## GaAs0.5625Sb0.4375/In0.75Ga0.25As0.5P0.5 heterojunction on a (110) InP substrate
ML-HSE06 with spin–orbit coupling results
remark: this method failed a lab check
barrier height for electrons going from GaAs0.5625Sb0.4375 to In0.75Ga0.25As0.5P0.5: -0.26 eV